Machine-learning estimates.

With ML-RPBE, we obtain for the (001) surface plane of Sr3ScSb3 (strontium scandium antimonide) (space group P2_1/c) an OH adsorption energy using the revised PBE functional of Hammer, Hansen and Nørskov of -0.62 eV.